Surrogate-model predictions for real and hypothetical materials

the Nb-Rh-Ir compound NbRh₂Ir (P4/mmm) was studied in ML-r2SCAN meta-GGA, where its unscreened free-electron (Drude) plasma energy equals 5.9 eV.
Within ML-r2SCAN meta-GGA, LiInSeS (I212121) (at 300 K) is found to have a lattice thermal conductivity κ_L of 6 W m⁻¹ K⁻¹.